At the ML-r2SCAN+U and HSE06 level, the barium manganese vanadium oxide BaMn2V2O8 (R-3) shows a static εr of 13.7. At the ML-r²SCAN level, Hf3LiNi3Rh2Zr3 (Pmmm) shows a plasma energy of 3.33 eV. At the ML-r2SCAN+D3 level, non-crystalline GaSbS (atomic ratio Ga:Sb:S = 22:30:48) (remark: a learned potential made the glass) shows an estimated gap without tail states of 1.52 eV. According to ML-RPBE, a (001) slab of hafnium yttrium zinc antimonide Hf2Y8ZnSb5 (I422) has an energy of hydrogen adsorption with the revised Perdew–Burke–Ernzerhof (RPBE) functional of -0.86 eV. At the ML model of the study of a defect (r2SCAN, against HSE06's band edges) level, neon in an interstitial position (Ne_i) in yttrium metaborate (Pca2_1) (remark: further charges may be stable) shows a defect formation energy at mid-gap under the most favorable growth conditions of 3.47 eV. According to ML-r2SCAN+rVV10 with HSE06 band edges, a vacancy on the oxygen sublattice (VO) in ClK3O (Pm-3m) (remark: further charges may be stable) has a transition level ε(+1/0) measured from the VBM of 2.19 eV. According to ML-r²SCAN, the rubidium potassium aluminum fluoride RbK2AlF6 (P2_1/c) has an effective mass of electrons of 0.54 m0. According to ML-HSE, a nitrogen dopant on an oxygen site (NO) in barium magnesium oxide BaMgO2 (Cmcm) (remark: further charges may be stable) has a transition level ε(0/−1) measured from the VBM of 2.53 eV. At the ML-r2SCAN+rVV10 level, non-crystalline Si–Zr–B–Al–O (25 at.% Si, 4.1 at.% Zr, 2.7 at.% B, 2.4 at.% Al and 65.8 at.% O) (remark: a learned potential made the glass) shows a mass density ρm of 2.53 g cm⁻³. At the ML-r2SCAN, quasi-harmonic to first order level, B2Nb3Te5 (I-43m) shows an αV/3 at room temperature (r2SCAN) of 8.7 ppm/K. According to ML-r²SCAN, Gd and Sb on each other's sites in Gd3SbO7 (Cmc21) (charge: 0) has a formation energy of a close antisite pair of 2.25 eV. According to ML-r2SCAN+rVV10, C6H11N15O6 (P-1) has a mh of 11.8 m0. According to ML-r2SCAN with hybrid band edges, a-Lu0.7B0.3O1.5/4H-SiC (remark: a learned potential made the glass; this method failed a lab check) has an electron injection barrier of 0.80 eV. At the ML-r²SCAN level, intermetallic Ho3Ni4Ga4 (Immm) (remark: 4f levels left out) shows an estimated electronic band gap of 0.00 eV. At the ML-r²SCAN level, a (301) slab of intermetallic Ti2AuBe2 (P4/mbm) shows a surface energy γ of 2.55 J m-2. At the ML-r2SCAN+rVV10 level, non-crystalline GeSiTeS (atomic ratio Ge:Si:Te:S = 51:11:20:18) (remark: a learned potential made the glass) shows a formation energy per atom of -0.02 eV atom⁻¹. According to ML-r2SCAN+rVV10, AgAlSTe (I2_12_12_1) has a mh of 1.00 m0. According to ML-r²SCAN, LaYTe3 (Pnma) has an estimated electronic band gap of 0.48 eV. According to ML-r2SCAN+rVV10, AlGeIn4P5Sr2 (P-1) has an effective mass of electrons of 0.35 m0. At the ML-r²SCAN level, the lanthanum molybdenum oxide La3MoO6 (P-3) shows an incompressibility of 127 GPa. At the ML-r²SCAN level, the yttrium nickel oxide Y5Ni3O (P6_3/mcm) shows an incompressibility of 83 GPa. At the ML-r²SCAN level, the amorphous SiO2/HfO2 interface modified by an oxide layer of 75 at.% Ge and 25 at.% Sc on a cation basis (remark: a learned potential made the glass; this method failed a lab check; the HfO2 is largely crystalline) shows a Vt shift of -0.074 V. At the ML-r²SCAN level, Au3La6Pt3TcTh (C2/m) shows an E_form of -0.88 eV atom⁻¹. At the ML-r2SCAN+U level, the zinc cadmium platinum oxide ZnCdPtO4 (P2/m) shows an E_form of -1.16 eV atom⁻¹.